Predictions of a model fitted to DFT (not simulated directly)

When Be2Si3CAs4 (F222) is calculated with ML-DFT (r2SCAN), the electron effective mass is 0.33 m_0.
When Sn6Ni5Cr2Li2O24 (No. 12) is calculated with ML-r2SCAN+U, the electron effective mass is 6.8 m_0.
When Ba2Y2TiMo6O16 (P21) is calculated with ML-r2SCAN+U, the electron effective mass is 9.6 m_0.
We ran ML-r2SCAN+rVV10, without spin-orbit coupling, over all directions on MgSbO3Cl (Pnma) and found that its electron effective mass is 0.46 m_0.
We ran ML-r2SCAN+rVV10 on Cs7Cu3B4Pb3S20 (No. 13) and found that its electron effective mass is 3.2 m_0.
We ran ML-r2SCAN+rVV10 on C2H6ON2 (No. 14) and found that its electron effective mass is 2.48 m_0.
We ran ML-HSE06 with spin–orbit coupling on In3AgSb2Se2 (No. 115) and found that its electron effective mass is 0.052 m_0.
We ran ML-r2SCAN+rVV10 on Pb9H6CoN6O2 (C2/m) and found that its electron effective mass is 0.52 m_0.